Calculated results with some random noise added

## alpha-quartz silicon(IV) oxide (space group P3221, no. 154), (B_Si–H_i) defect complex
approximate HSE results
association energy (Fermi level at the valence band maximum, positive = bound): 0.49 eV

## SiC (space group P63mc), Ge migration by the interstitial mechanism, 4H, charge +2
approximate r²SCAN results
barrier to migration along the (0 0 1) plane: 2.55 eV

## corundum (aluminum(III) oxide), (C_Al–Ti_Al) defect complex
approximate HSE results
remark: C_Al–Ti_Al(0) has rearranged away from the named sites; C_Al–Ti_Al(-1) has rearranged away from the named sites
(-/0) defect level above the top of the valence band: 5.01 eV

## diamond cubic elemental silicon (space group Fd-3m, no. 227), (S_Si–Se_Si) defect complex
approximate HSE results
association energy (Fermi level at the valence band maximum, positive = bound): 0.55 eV

## HfO2 (space group Pca21), Zr on Hf's site next to a vacancy of Hf
approximate HSE results
remark: Zr_Hf–v_Hf(-4) may not be converged; Zr_Hf–v_Hf can rearrange into a lower defect
(4-/2-) defect level above the top of the valence band: 2.19 eV

## monoclinic zirconium(IV) oxide, (F_O–v_Zr) defect complex
approximate HSE results
remark: the host may rearrange around F_O–v_Zr(0); F_O–v_Zr can rearrange into a lower defect
(3-/0) defect level below the bottom of the conduction band: 3.87 eV

## hexagonal lanthanum sesquioxide (space group P-3m1, no. 164), (N_O–Sr_La) defect complex
approximate HSE results
remark: the host may rearrange around N_O–Sr_La(0)
association energy (neutral defects, positive = bound): 1.61 eV

## cubic yttrium sesquioxide (space group Ia-3, no. 206), diffusion of interstitial P, bixbyite, singly negative
approximate r²SCAN results
energy barrier for three-dimensional migration: 1.2 eV

## InGaZnO4 (space group P2/m), Sn on In's site next to interstitial F, an ordered alloy
approximate HSE results
remark: Sn_In–F_i(0) is lower with its parts further apart; Sn_In–F_i can rearrange into a lower defect; F_i can rearrange into a lower defect
association energy (Fermi level at the conduction band minimum, positive = bound): 0.38 eV

## wurtzite ZnO (space group P63mc), Ga on Zn's site next to Sn on Zn's site
approximate HSE results
(+/3+) defect level below the bottom of the conduction band: 0.29 eV

## hexagonal gallium mononitride, (C_Ga–Sn_Ga) defect complex
approximate HSE results
association energy (C_Ga^{+} + Sn_Ga^{+} → (C_Ga-Sn_Ga)^{2+}, positive = bound): -0.22 eV

## 2H-aluminium nitride, (Zn_Al–H_i) defect complex
approximate HSE results
(2-/0) defect level below the bottom of the conduction band: 1.52 eV

## hexagonal tungsten(IV) sulfide (space group P63/mmc, no. 194), diffusion of interstitial H, bulk 2H, singly positive
approximate r²SCAN results
barrier to migration along the (0 0 1) plane: 0.34 eV

## diamond-cubic Ge (space group Fd-3m), Ga on Ge's site next to S on Ge's site
approximate HSE results
(-/0) defect level above the top of the valence band: 0.17 eV

## rhombohedral lanthanum aluminium oxide (space group R-3c, no. 167), diffusion of interstitial S, rhombohedral, doubly positive
approximate r²SCAN results
migration barrier along [1 2 -1]: 1.74 eV

## tetragonal zirconium(IV) silicate (space group I41/amd, no. 141), (Al_Si–N_O) defect complex
approximate HSE results
association energy (Al_Si^{-} + N_O^{0} → (Al_Si-N_O)^{-}, positive = bound): 0.07 eV

## beta-gallium sesquioxide (space group C2/m, no. 12), (Si_Ga–Zn_Ga) defect complex
approximate HSE results
association energy (neutral defects, positive = bound): 3.61 eV

## Si3N4 (space group P63/m), As migration by the vacancy mechanism, β-phase, on N's site, paired with a vacancy of N, charge +1
approximate HSE results
migration barrier along [0 0 1]: 5.37 eV

## c-boron monoarsenide, (Si_B–Si_B) defect complex
approximate HSE results
association energy (Si_B^{+} + Si_B^{+} + e⁻ → (Si_B-Si_B)^{+}, positive = bound): 0.06 eV

## SnO2 (space group P42/mnm), P migration by the interstitial mechanism, rutile, charge +3
approximate r²SCAN results
remark: At the lowest form or the saddle a carrier is only weakly bound, and spreads over much of the supercell
migration barrier along [0 0 1]: 2.26 eV

## zinc-blende GaAs (space group F-43m), Cu on Ga's site next to O on As's site
approximate HSE results
association energy (Fermi level in the middle of the gap, positive = bound): 1.45 eV

## cubic diamond (carbon), (Ge_C–N_C) defect complex
approximate HSE results
(0/+) defect level above the top of the valence band: 3.52 eV

## zinc-blende ZnSe (space group F-43m), vacancy of Se next to interstitial H
approximate HSE results
remark: at or just beyond a band edge in HSE06
(+/3+) defect level below the bottom of the conduction band: 2.7 eV

## zinc-blende cadmium(II) telluride (space group F-43m, no. 216), (In_Cd–P_Te) defect complex
approximate HSE results
association energy (Fermi level at the conduction band minimum, positive = bound): 0.71 eV

## anatase TiO2 (space group I41/amd), Al on Ti's site next to Nb on Ti's site
approximate HSE results
remark: the host may rearrange around Al_Ti–Nb_Ti(+2); the host may rearrange around Al_Ti(+1)
association energy (Al_Ti^{+} + Nb_Ti^{+} → (Al_Ti-Nb_Ti)^{2+}, positive = bound): -0.1 eV

## cubic magnesium monoxide (space group Fm-3m, no. 225), (Ga_Mg–Ga_Mg) defect complex
approximate HSE results
association energy (Fermi level at the conduction band minimum, positive = bound): -0.19 eV